Q: What does ML-r²SCAN+rVV10 give for amorphous Al56Nb25Hf19 oxide (remark: a learned potential made the glass)?
A: The mass density (ρ) is 5.05 g/cm^3.

Q: What does ML-r²SCAN give for the Sb–InGaAs₂(110) interface?
A: The γ_int is 0.51 J/m^2.

Task: estimate the ML-HSE06 with spin–orbit coupling result for the GaAsP (P content 18.75%)–GaAsP (P content 12.5%) heterointerface (substrate: AlP(001)) (remark: this method failed a lab check).
Answer: valence-band edge of GaAs₀.₈₁₂₅P₀.₁₈₇₅ above that of GaAs₀.₈₇₅P₀.₁₂₅ -0.04 eV

Q: What does ML-r²SCANh give for monoclinic CsHI₂ in P2₁/m?
A: The low-frequency dielectric constant is 7.4.

Task: estimate the ML-r²SCAN result for Tm2ZrNb4Si6 in P21/c (remark: 4f levels left out).
Answer: predicted band gap E_g 0.00 eV

Task: estimate the ML-r²SCAN result for the (100) surface of orthorhombic Be₂SiS₂Cl₄ in Ibam.
Answer: valence band maximum below the vacuum level 6.77 eV

Q: What does ML-r²SCAN+rVV10 with HSE06 band edges give for LiTaO₃(101̄0) (lithium niobate type) covered by TiAl(101)?
A: The E_c − E_F at the interface is 0.77 eV.

Task: estimate the ML-r²SCAN result for monoclinic Ca₅CdO₆ in C2/m (temperature: 300).
Answer: isotopically pure average lattice thermal conductivity at 300 K (r2SCAN, BTE) 8.5 W/m-K

Task: estimate the ML-r²SCAN+rVV10 result for monoclinic K₃La₂CeTe₆ in C2/m.
Answer: ΔE_f -1.72 eV atom⁻¹

Q: What does ML-r²SCAN give for amorphous Ge43P11Te46 (remark: a learned potential made the glass)?
A: The total dielectric constant (electronic + ionic) is 31.0.

Task: estimate the ML-r²SCAN result for the (011̄2) surface of rhombohedral Li₆CuGa₂ in R3̄m.
Answer: work function φ 2.86 eV

Q: What does ML-r²SCAN+rVV10 with HSE06 band edges give for a Bi_S center in monoclinic Bi₂S₃ in P2₁/c (remark: further charges may be stable)?
A: The E(+/0) - E_VBM is 1.15 eV.